Learned estimates of DFT results for possibly hypothetical materials (not simulated directly):

a Mo3Mg gate electrode on HfSiO4 was studied in ML-r2SCAN (remark: a learned potential made the glass; this method failed a lab check), where its EWF equals 3.78 eV.

Within ML-r2SCAN, a crystalline Al3Ru gate electrode on ZrO2, with 7 interfacial O atoms per nm² (remark: a learned potential made the glass; this method failed a lab check) is found to have an EWF of 3.59 eV.

Within ML-r2SCAN, a crystalline WCoC2 gate electrode on HfO2, with 4.5 interfacial O atoms per nm² (remark: a learned potential made the glass; this method failed a lab check) is found to have an EWF of 4.40 eV.

Within ML-r2SCAN, a crystalline Ti3Mo gate electrode on ZrO2, with 2 interfacial O atoms per nm² (remark: a learned potential made the glass; this method failed a lab check) is found to have an EWF of 3.58 eV.

a crystalline V3WN4 gate electrode on Al2O3, with 7 interfacial O atoms per nm² was studied in ML-r2SCAN (remark: a learned potential made the glass; this method failed a lab check), where its EWF equals 6.06 eV.

Within ML-r2SCAN, crystalline IrWC2 on amorphous HfO2 with 7 O/nm² between them (remark: a learned potential made the glass; this method failed a lab check) is found to have an EWF of 4.72 eV.

Within ML-r2SCAN, a crystalline Nb3WC4 gate electrode on HfO2, with 2 interfacial O atoms per nm² (remark: a learned potential made the glass; this method failed a lab check) is found to have an EWF of 4.95 eV.

a Pt3Mg gate electrode on HfSiO4, with 7 interfacial O atoms per nm² was studied in ML-r2SCAN (remark: a learned potential made the glass; this method failed a lab check), where its EWF equals 5.62 eV.